Surrogate-model predictions

Q: What does surrogate HSE06 give for Sc at a site normally held by Si with a single O interstitial as its nearest neighbour in α-quartz SiO2?
A: The binding energy (positive if they attract) (Fermi level at the conduction band's bottom) is -0.97 eV.